Ni₃IrSe (nickel iridium selenide) in Pm3̄m, (111)-oriented surface
functional: ML-DFT-r2SCAN
E_surf: 0.93 J/m²

Rb2TlInSe4 in I-42m, (110) surface
functional: ML-DFT-r2SCAN
E_surf: 0.25 J/m²